AuLa/a-Al₂O₃
functional: ML-r2SCAN meta-GGA
remark: a learned potential made the glass
unrelaxed work of separation: 2.47 J/m²

zirconium silicate (ZrSiO₄) (space group I4₁/amd), Y_{Zr}
functional: ML-HSE06 hybrid DFT
remark: further charges may be stable
transition level above valence band (+1/0): 0.01 eV